Machine-learning estimates for known or invented materials (not calculations)

ML-r2SCAN+rVV10 run on Rb4BaSmSb3 (P4/nmm), at 300 K finished: lattice contribution to thermal conductivity in the isotopically pure limit = 0.5 W/m-K
ML-r²SCAN run on triclinic Y3SiAg5Se9 (P1) finished: shear elastic modulus = 18 GPa
ML-r²SCAN run on Zr3Cd on amorphous Al2O3 (remark: a learned potential made the glass; this method failed a lab check) finished: eWF = 3.7 eV
ML-r²SCAN run on tetragonal TiRhCoZn (I-4m2) finished: free-carrier plasma frequency = 3.3 eV
ML-r2SCAN+rVV10 run on rhombohedral In4AlAs5 (R3m) finished: enthalpy of formation = -0.4 eV atom⁻¹
ML-r²SCAN run on SrBr2 (P-62m) finished: compression modulus = 32 GPa
ML-r²SCAN run on tetragonal Sc2Si (I4/mcm) finished: mean linear CTE at 300 K = 10 ×10⁻⁶ K⁻¹
ML-r²SCAN run on orthorhombic Fe10Ge2B3Mo5 (Cmcm) finished: shear elastic modulus = 103 GPa
ML-r²SCAN run on amorphous Si0.41Y0.27Ca0.21Ti0.11OxNy (N/(N+O) = 0.34) (remark: a learned potential made the glass) finished: predicted E_gap (incl. tail states) = 2.6 eV
ML-r2SCAN+U run on triclinic ZnBa9O10 (P-1) finished: hole effective mass mh* = 2.2 m0
ML-r2SCAN+rVV10 run on sodium(110) deposited on vanadium nitride (100) (remark: this method failed a lab check) finished: work of separation (WoS) = 0.9 J m-2
ML-r²SCAN run on Mo3V/silica interface (remark: a learned potential made the glass; this method failed a lab check) finished: eWF = 4.0 eV
ML-r²SCAN run on cubic Rh (Fm-3m), Ti at infinite dilution finished: enthalpy of dissolution of the solute from its elemental form = -2.7 eV
ML-r2SCAN+U run on monoclinic BaNi3FeO8 (C2/m) finished: hole effective mass mh* = 3.1 m0
ML-r²SCAN run on Sr2Ce2Si6PdAu (P3m1) finished: shear elastic modulus = 45 GPa
an ML model of the study of adsorption in HSE06 (starting from r2SCAN's structures) run on CuZn (P4/mmm), (101) surface finished: adsorption energy E_ads of H2O calculated with the HSE06 hybrid functional = -0.2 eV
ML-r2SCAN+rVV10 with HSE06 band edges run on hafnium(0001)/rhombohedral trifluoride-structured aluminum fluoride (11−20) interface finished: n-type Schottky barrier = 3.0 eV
ML-r²SCAN run on Mo2C on ZnO(000-1) finished: interfacial energy = 0.3 J m-2
ML-HSE06+SOC run on In0.375Ga0.625As/In0.6875Ga0.3125As0.5P0.5 on In0.625Al0.375As(001) (remark: this method failed a lab check) finished: Ec(In0.6875Ga0.3125As0.5P0.5) - Ec(In0.375Ga0.625As) = 0.2 eV
ML-r2SCAN+rVV10 with HSE06 band edges run on Rh(111) on Li2O(110) (antifluorite structure) finished: n-type Schottky barrier = 3.9 eV
ML-r²SCAN run on CaNiSn3 (I4mm) finished: free-carrier plasma frequency = 4.3 eV
ML-r²SCAN run on triclinic Np2GeF6 (P-1) finished: electronic dielectric constant = 4.0
ML-r²SCAN run on orthorhombic LaYIr4Sn2 (Pmm2) finished: shear elastic modulus = 52 GPa
ML-r2SCAN+rVV10 run on aluminum tetraoxycarbide (010) deposited on GeAsSe(001), fit 2 (remark: this method failed a lab check) finished: work of separation (WoS) = 0.3 J m-2